Estimated by a model fitted to DFT

When DyH$_{2}$(111) on top of ScNiSb(100) is calculated with estimated r2SCAN+rVV10 (remark: this method failed a lab check: work of separation), the work of separation is 1.62 J/m².

When V$_{2}$AlC(0001) on top of cubic CdS(100) is calculated with estimated r2SCAN+rVV10 (remark: this method failed a lab check: work of separation), the work of separation is 3.05 J/m².